Estimated by a model fitted to DFT

Crystal; Theory; Remark; Result
Ru(0001)/WO2(111) (tugarinovite structure) stack; ML-estimated r²SCAN+rVV10; this method has passed no lab check, and failed one on pairs that react; interface separation energy 2.8 J/m2
FeNi3(111) with a MgPd(111) overlayer; ML-estimated r²SCAN+rVV10; -; work of separation per unit area 3.2 J/m2
Ti3AlC(100) with a Cu(110) overlayer; ML-estimated r²SCAN+rVV10; -; work of separation per unit area 3.2 J/m2
P63/mmc Ti2AlC(0001) on I41/a SrMoO4(101); ML-estimated r²SCAN+rVV10; this method failed a lab check: work of separation; work of separation per unit area 2.2 J/m2
Ag2BaGeS4(110) with a TiSi2(010) [Fddd] overlayer; ML-estimated r²SCAN+rVV10; this method failed a lab check: work of separation; work of separation per unit area 1.3 J/m2
Tb(10-10) with a TmMg(100) overlayer; ML-estimated r²SCAN+rVV10; -; work of separation per unit area 2.3 J/m2
BaAg2(112) with a CrO2(100) overlayer; ML-estimated r²SCAN+rVV10; -; work of separation per unit area 2.1 J/m2
Mg(0001)/CaWO4(001) (scheelite structure) stack; ML-estimated r²SCAN+rVV10; this method failed a lab check: a work of adhesion's change between two substrates; interface separation energy 0.5 J/m2